Surrogate-model predictions

{"compound": "monoclinic HfO2", "space_group": "P21/c", "system": "Mn on Hf's site next to S on O's site", "method": "ML-estimated HSE06 hybrid DFT", "pairing energy (positive means attraction) for Mn_Hf (q = 0) + S_O (q = +2) -> (Mn_Hf-S_O) (q = +2) [eV]": 2.04}
{"compound": "wurtzite GaN", "system": "C_Ga-Ga_i complex", "method": "ML-HSE06 hybrid DFT", "pairing energy (positive means attraction) for C_Ga (q = +1) + Ga_i (q = +1) + e⁻ -> (C_Ga-Ga_i) (q = +1) [eV]": 3.98}
{"compound": "α-Al2O3", "space_group": "R-3c", "system": "Fe on Al's site next to Si on Al's site", "method": "ML-predicted HSE06 hybrid DFT", "remark": "shallow levels aren't counted", "double donor level (+/2+) below Ec [eV]": 7.42}
{"compound": "α-quartz SiO2", "system": "C_i-Li_i complex", "method": "ML-estimated HSE06 hybrid DFT", "pairing energy (positive means attraction) for C_i (q = 0) + Li_i (q = +1) -> (C_i-Li_i) (q = +1) [eV]": 0.49}
{"compound": "wurtzite AlN", "space_group": "P63mc", "system": "Nb on Al's site next to interstitial Li", "method": "estimated HSE06 hybrid DFT", "remark": "shallow levels aren't counted", "donor level (0/+) above Ev [eV]": 4.54}
{"compound": "HfZrO4", "space_group": "Pc", "system": "Se on O's site next to Sr on Hf's site, an ordered alloy", "method": "ML-estimated HSE06 hybrid DFT", "pairing energy (positive means attraction) for Se_O (q = 0) + Sr_Hf (q = -2) -> (Se_O-Sr_Hf) (q = -2) [eV]": 0.3}
{"compound": "3C-SiC", "system": "V_C-mediated Bi_C diffusion, q = +2", "method": "ML-predicted r2SCAN meta-GGA", "migration barrier [eV]": 6.84}
{"compound": "monoclinic ZrO2", "space_group": "P21/c", "system": "Ge on Zr's site next to Si on Zr's site", "method": "ML-HSE06 hybrid DFT", "pairing energy (positive means attraction) for Ge_Zr (q = 0) + Si_Zr (q = 0) -> (Ge_Zr-Si_Zr) (q = 0) [eV]": 0.61}
{"compound": "bixbyite In2O3", "space_group": "Ia-3", "system": "Ba on In's site next to Li on In's site", "method": "ML-HSE06 hybrid DFT", "pairing energy (positive means attraction) for Ba_In (q = -1) + Li_In (q = -2) -> (Ba_In-Li_In) (q = -3) [eV]": -0.39}
{"compound": "Si-I", "system": "Ag_Si-Li_i complex", "method": "estimated HSE06 hybrid DFT", "pairing energy (positive means attraction) for EF = Ev + Eg/2 [eV]": 0.63}
{"compound": "zinc-blende GaAs", "system": "P_Ga-Li_i complex", "method": "ML-HSE06 hybrid DFT", "pairing energy (positive means attraction) for P_Ga (q = 0) + Li_i (q = +1) + 2 e⁻ -> (P_Ga-Li_i) (q = -1) [eV]": 0.44}
{"compound": "BN", "space_group": "F-43m", "system": "K on B's site next to Zr on B's site", "method": "surrogate HSE06 hybrid DFT", "pairing energy (positive means attraction) for K_B (q = -2) + Zr_B (q = 0) -> (K_B-Zr_B) (q = -2) [eV]": 1.02}